Bi2Ge3O9 in #176 by ML-hybrid DFT (HSE06) (remark: without LO-TO splitting) → highest phonon wavenumber at q = 0 (without LO–TO splitting) 909 cm^-1